Surrogate-model predictions

α-Al2O3, Ag_Al substitutional defect next to Li at an interstitial site / ML-HSE06 / energy released by the reaction Ag_Al(0) + Li_i(+1) → Ag_Al–Li_i(+1): 0.55 eV
rhombohedral LaAlO3, nearest-neighbor pair of substitutional silicon on the aluminum sublattice and a Br_O substitution / ML-predicted HSE06 / binding energy at E_F = mid-gap: -0.05 eV
c-In2O3, complex of Be on the In site and Be on the In site / surrogate HSE06 / binding energy (positive if they attract) (Be_In(0) + Be_In(+1) → Be_In–Be_In(+1)): 1.13 eV
β-Ga2O3, Li substituting for Ga next to Ga at an interstitial site / ML-HSE06 / neutral complex dissociation energy: 8.34 eV
HfZrO4 in Pc, Be interstitial beside Ca at a Zr site, an ordered alloy / estimated HSE06 / pair binding energy at total charge +2: 0.39 eV
c-Si, first-neighbour pair formed by one Y atom in place of a host Si atom and a single P atom replacing Si / surrogate HSE06 / fixed-charge binding energy for P_Si(+1) + Y_Si(-1) → P_Si–Y_Si(0): 1.12 eV
monoclinic ZrO2, fluorine replacing an oxygen atom next to interstitial chromium / ML-estimated HSE06 / complex binding energy, F_O(0) + Cr_i(-1) → F_O–Cr_i(-1): 0.55 eV
tetragonal SrTiO3, complex of the Na-on-Sr substitution and the Fe_Ti substitutional defect at nearest-neighbour separation / ML-HSE06 / binding energy (positive if they attract) (Fe_Ti(+1) + Na_Sr(-1) → Fe_Ti–Na_Sr(0)): 0.04 eV
zinc-blende SiGe in F-43m, Ba on Ge's site next to Sc on Ge's site, an ordered alloy / ML-HSE06 / energy lowering upon pairing, Ba_Ge(+1) + Sc_Ge(-1) → Ba_Ge–Sc_Ge(0): 0.61 eV
cubic Y2O3 in Ia-3, O at an interstitial site directly beside one Nb atom in place of a host Y atom / surrogate HSE06 / binding energy of the neutral pair: 5.04 eV
C in Fd-3m, substitutional boron on the carbon sublattice paired with interstitial fluorine / ML-predicted HSE06 / fixed-charge binding energy for B_C(-1) + F_i(-1) + h⁺ → B_C–F_i(-1): 0.28 eV
rutile SnO2, 1NN complex of F on the O sublattice with the Mg_Sn substitutional defect / ML-predicted HSE06 / complex binding energy for total charge 0: 1.17 eV
CuAu-I ordered InGaAs2 in P-4m2, Mg substituting for Ga next to Nb occupying one In site, an ordered alloy / ML-predicted HSE06 / neutral complex dissociation energy: 0.55 eV
germanium, interstitial H next to an extra, interstitial Li atom / ML-predicted HSE06 / complex binding energy, H_i(-1) + Li_i(+1) → H_i–Li_i(0): 0.92 eV
wurtzite BeO in P63mc, nearest-neighbor pair of a W_Be substitution and lanthanum replacing a beryllium atom / surrogate HSE06 / complex binding energy, La_Be(+1) + W_Be(0) → La_Be–W_Be(+1): 0.52 eV
zinc-blende ZnSe, C on Se's site next to P on Zn's site / ML-HSE06 / binding energy (positive if they attract) (C_Se(0) + P_Zn(+1) → C_Se–P_Zn(+1)): 1.02 eV
rock-salt MgO, complex of B replacing a Mg atom and interstitial C / ML-estimated HSE06 / binding energy for B_Mg(+1) + C_i(-1) → B_Mg–C_i(0): 3.6 eV
α-CaF2, complex of a Cl_F substitution and a N atom occupying a F site / ML-HSE06 / energy gain upon Cl_F(0) + N_F(-1) → Cl_F–N_F(-1): 0.46 eV
wurtzite GaN, Sn substituting for Ga and Hf substituting for Ga on neighbouring sites / estimated HSE06 / E_B (neutral): -0.31 eV
hexagonal BN, N_B-Na_B complex / surrogate HSE06 / pair binding energy (N_B(0) + Na_B(-1) → N_B–Na_B(-1)): 2.77 eV
zircon-type ZrSiO4, B substituting for Si paired with a Ni atom at an interstitial site / surrogate HSE06 / reaction energy gain for B_Si(-1) + Ni_i(+2) → B_Si–Ni_i(+1): 1.84 eV
alpha-SnO in P4/nmm, complex of a Cl_i interstitial and a Li interstitial / estimated HSE06 / binding energy when E_F lies at the valence band's top: 0.13 eV
cuprite Cu2O, H interstitial beside Si in place of one O atom / ML-predicted HSE06 / stabilization energy of the pair in Si_O(0) + H_i(+1) → Si_O–H_i(+1): 0.46 eV
cubic InP in F-43m, interstitial F next to interstitial F / ML-HSE06 / charge-conserving binding energy for F_i(-1) + F_i(-1) → F_i–F_i(-2): -0.08 eV